Learned estimates of DFT results (not first-principles results).

ML-DFT-HSE06 run on C6H6OS4 (Cc) finished: estimated Eg = 3.43 eV
ML-r2SCAN+rVV10 with HSE06 band edges run on Rh(001)/baddeleyite-type ZrO₂(001) interface finished: Schottky barrier to the conduction band = 1.76 eV